CuInSnSe4 (#2), at 300 kelvin | ML-r²SCAN+rVV10 | lattice contribution to thermal conductivity in the isotopically pure limit: 2.99 W/m·K
CsHoSiS4 (#19), at 300 kelvin | ML-r²SCAN+rVV10 | lattice contribution to thermal conductivity in the isotopically pure limit: 1.03 W/m·K
ZrSb4O12 (#166), at 300 kelvin | ML-r²SCAN | lattice contribution to thermal conductivity in the isotopically pure limit: 15.4 W/m·K
Zn3Al2N4 (C2/c), at 300 K | ML-r²SCAN | lattice contribution to thermal conductivity in the isotopically pure limit: 5.5 W/m·K
Sr4Hf7Mo4O30 (#148), at 300 kelvin | ML-r²SCAN | lattice contribution to thermal conductivity in the isotopically pure limit: 1.93 W/m·K
BeSi2Sb2 (#82) | ML-r²SCAN | average lattice thermal conductivity κL at 300 K without isotope scattering (Boltzmann transport equation, r2SCAN): 54 W/m·K
Cs4Ca3H11 (#174), temperature: 300 | ML-r²SCAN | average lattice thermal conductivity κL at 300 K without isotope scattering (Boltzmann transport equation, r2SCAN): 2.17 W/m·K
La9ZnCu2Si3S21 (#2) | ML-r²SCAN | average lattice thermal conductivity κL at 300 K without isotope scattering (Boltzmann transport equation, r2SCAN): 1.30 W/m·K
Li2CdCrRe2B6P12 (P31m) | ML-r²SCAN | average lattice thermal conductivity κL at 300 K without isotope scattering (Boltzmann transport equation, r2SCAN): 10.9 W/m·K
dirubidium uranium hexafluoride (#63), at 300 kelvin | ML-r²SCAN+U | lattice contribution to thermal conductivity in the isotopically pure limit: 1.10 W/m·K
Na5BiO5 (#12), at 300 kelvin | ML-r²SCAN | lattice contribution to thermal conductivity in the isotopically pure limit: 3.7 W/m·K
SrLaMnAlO6 (#216), at 300 kelvin | ML-r²SCAN+rVV10 | lattice contribution to thermal conductivity in the isotopically pure limit: 7.4 W/m·K
GaGePPbO7 (#99) | ML-r²SCAN | average lattice thermal conductivity κL at 300 K without isotope scattering (Boltzmann transport equation, r2SCAN): 3.6 W/m·K
GaAgTe2 (Cm), temperature: 300 | ML-r²SCAN | average lattice thermal conductivity κL at 300 K without isotope scattering (Boltzmann transport equation, r2SCAN): 1.48 W/m·K
aluminum orthotantalate (#13), at 300 kelvin | ML-r²SCAN | lattice contribution to thermal conductivity in the isotopically pure limit: 11.6 W/m·K
InScO3 (#161) | ML-r²SCAN | average lattice thermal conductivity κL at 300 K without isotope scattering (Boltzmann transport equation, r2SCAN): 12.8 W/m·K
lithium aluminum hexafluoride (#14), at 300 kelvin | ML-r²SCAN | lattice contribution to thermal conductivity in the isotopically pure limit: 2.47 W/m·K
NaAlGe7P2 (P21/m), temperature: 300 | ML-r²SCAN | average lattice thermal conductivity κL at 300 K without isotope scattering (Boltzmann transport equation, r2SCAN): 5.3 W/m·K
Ag2CdSiSe4 (#7), at 300 kelvin | ML-r²SCAN | lattice contribution to thermal conductivity in the isotopically pure limit: 0.38 W/m·K
Ba6LaAl(BO3)6 (#148), at 300 kelvin | ML-r²SCAN | lattice contribution to thermal conductivity in the isotopically pure limit: 1.87 W/m·K
TlPbAs3TeO10F2 (P212121) | ML-r²SCAN | average lattice thermal conductivity κL at 300 K without isotope scattering (Boltzmann transport equation, r2SCAN): 0.55 W/m·K
NaSr7LiO8 (#33) | ML-r²SCAN | average lattice thermal conductivity κL at 300 K without isotope scattering (Boltzmann transport equation, r2SCAN): 3.3 W/m·K
Sb(RuO4)F (C2/m), at 300 K | ML-r²SCAN+U | lattice contribution to thermal conductivity in the isotopically pure limit: 17.0 W/m·K
Cs2K3Pb10Br25 (#130), at 300 kelvin | ML-r²SCAN+rVV10 | lattice contribution to thermal conductivity in the isotopically pure limit: 0.38 W/m·K